Estimates from a network trained on simulations for known or invented materials (not simulated directly)

film of cubic ScPd₃(100) on cubic MgAl₂O₄(100), coincidence cell 2; ML-r2SCAN+rVV10 with HSE06 band edges (remark: this method failed a lab check); electron Schottky barrier: 3.1 eV